{"compound": "Y3Ag5Al6", "space_group": "Immm", "method": "ML-r²SCAN", "K_0 [GPa]": 92}
{"compound": "rhombohedral Al9Ga3Co", "space_group": "R-3m, #166", "method": "ML-r²SCAN", "K_0 [GPa]": 89}
{"compound": "orthorhombic CsAsSe2", "space_group": "Pbca, #61", "method": "ML-r²SCAN+rVV10", "K_0 [GPa]": 16.4}
{"compound": "cubic Au2AgIn", "space_group": "Fm-3m, #225", "method": "ML-r²SCAN", "K_0 [GPa]": 114}
{"compound": "rhombohedral Li4AgAl3O8", "space_group": "R-3m, #166", "method": "ML-r²SCAN", "K_0 [GPa]": 141}
{"compound": "orthorhombic La4In3W", "space_group": "Pmm2, #25", "method": "ML-r²SCAN", "K_0 [GPa]": 51.6}
{"compound": "TlMnTeO6", "space_group": "P312", "method": "ML-r²SCAN", "K_0 [GPa]": 111}
{"compound": "triclinic C13H10N2O4", "space_group": "P-1, #2", "method": "ML-r²SCAN+rVV10", "K_0 [GPa]": 14.9}